Read every value below as a machine-learned estimate of what the stated method would give, not as a calculation or measurement. Some random noise has been added.

At the ML-estimated DFT-HSE06 level, the binding energy (neutral defects, > 0 is attractive) for W on Ge's site next to interstitial Zn in zinc-blende SiGe (F-43m, an ordered alloy) is 2.0 eV.
Turning to a vacancy with one C and three Mg on neighbouring lattice sites in Ge, the ML-estimated DFT-HSE06 total binding energy (neutral cluster relative to all its separate neutral parts, positive if bound) amounts to 2.08 eV.
Here the interstitial trapping energy for diamond-cubic germanium containing silver at an interstitial site attached to a cluster of four Sb substituted next to a vacancy (remark: all defects neutral) is given by ML-estimated DFT-HSE06 as 2.3 eV.
Question: For the strontium-fluorine pair (Sr_Ge–F_i) in diamond-cubic Ge, what is the binding energy (positive if they attract) (between neutral defects) in ML-estimated DFT-HSE06? Answer: 2.1 eV.
Within ML-estimated DFT-HSE06, the binding energy (positive if they attract) (between neutral defects) for Sc at an interstitial site paired with substitutional Pd in diamond cubic silicon comes to 2.1 eV.
The ML-estimated DFT-HSE06 number for the association energy for neutral defects (isolated defects minus complex) of a N–Cr defect pair (N$_{\mathrm{Si}}$–Cr$_{\mathrm{Si}}$) in Si (elemental silicon) is 2.2 eV.
Q: What is the ML-estimated DFT-HSE06 E_bind (neutral defects, energy released on pairing) for a nearest-neighbor F_{i}–Ga_{Ge} pair in zinc blende Si0.5Ge0.5 (an ordered alloy)? A: 1.05 eV.
The entry for a Re_Ge-B_i pair in diamond-cubic Ge records the ML-estimated DFT-HSE06 association energy (positive = bound) for neutral pair from neutral constituents as 2.36 eV.
In the ML-estimated DFT-HSE06 description of Au on Si's site next to La on Ge's site in zinc-blende SiGe (F-43m, an ordered alloy), the Eb (neutral defects, > 0 is attractive) is 1.8 eV.
